amorphous Co70P11Zr12Sc7 by ML-DFT (r2SCAN) (remark: a learned potential made the glass; the modulus is about 15% above a fully relaxed glass's) => Young's modulus (Y) 139 GPa
a-SiO2/W3Zr interface by ML-DFT (r2SCAN) (remark: a learned potential made the glass; this method failed a lab check) => eWF 3.86 eV
SrSnO3/K0.5Ag0.5Nb0.5Sb0.5O3 heterojunction grown on LaAl0.25Sc0.75O3(001) by an ML model of a dielectric-dependent hybrid with spin–orbit coupling (remark: this method failed a lab check) => conduction-band edge of K0.5Ag0.5Nb0.5Sb0.5O3 above that of SrSnO3 0.20 eV
amorphous Si68Al32 oxynitride with 30% N by ML-DFT (r2SCAN) (remark: a learned potential made the glass) => static dielectric constant 6.55
α-tantalum, isolated Al solute atom by ML-DFT (r2SCAN) => heat of solution with respect to the pure elemental solute -0.41 eV
hexagonal Ta4Rh3(10-11) surface [P6/mmm, No. 191] by ML-DFT (r2SCAN) => work function Φ 4.19 eV
tetragonal CsMg4NSb2 [P4/mmm, No. 123] by ML-r²SCAN+rVV10 => estimated bandgap 0.64 eV
NaBC [Cmcm] by ML-r²SCAN+rVV10 => E_form -0.08 eV atom⁻¹
monoclinic Hg3CrO4S2 [P21/c, No. 14] by ML-DFT (r2SCAN) (remark: without LO-TO splitting) => ω_max(Γ) 847 1/cm
Ge0.35Te0.23Se0.42 glass by ML-r²SCAN with HSE06's shift (remark: a learned potential made the glass; this method failed a lab check) => estimated Tauc bandgap Eg 0.93 eV
SiPd2O6 [P-31m], at 300 K by ML-r²SCAN+rVV10 => isotope-pure lattice thermal conductivity (LTC) 52 W/m·K
monoclinic Pd2Na3Zn4 [C2/m, No. 12] by ML-DFT (r2SCAN) => E_form -0.22 eV atom⁻¹